compound & symmetry & method & predicted band gap [eV] \\
\hline
cubic Ba$_2$Zn$_7$In$_3$GePt$_{13}$ & F$\bar{4}$3m & ML-r2SCAN & 0.00 \\
tetragonal Mg$_3$Zn$_2$Ag$_2$Rh$_3$ & I4/mmm & ML-r2SCAN & 0.00 \\